Predictions of a model fitted to DFT for known or invented materials (not simulated directly).

hexagonal PdTe(101̄0)/rhombohedral B₆As(101̄1) Schottky contact by ML-r2SCAN+rVV10 with HSE06 band edges (remark: this method failed a lab check) => Schottky barrier to the valence band 1.7 eV
CdHgTe₄Zn₂ [P1̄], Sb_Te by ML-r2SCAN+rVV10, against HSE06's band edges => deepest defect level measured from the nearest band edge 0.37 eV
B₁₂S₄Sn [Pnnm] by ML-r2SCAN+rVV10 => m_e* along c 0.5 mₑ
Ba3MnS5 [I4/mcm] by ML-r2SCAN+rVV10 shifted to the HSE06 gap => direct absorption onset at α = 10 μm⁻¹ 1.3 eV
C₂GeO₆Pb [Ia3̄d] by ML-r2SCAN+U shifted to the HSE06 gap => birefringence (λ = 589 nm) 0.08
CuFe₃Sr₂Zn₄ [P4̄m2] by ML-r²SCAN => elastic modulus c13 51 GPa
Ge₂MgZr₂ [P4/mbm] by ML-r²SCAN => real part of the dielectric constant at a wavelength of 633 nm 7
Ti2CoNiB [P4/mmm] by ML-r²SCAN => imaginary part of the interband dielectric function at 1.25 eV 22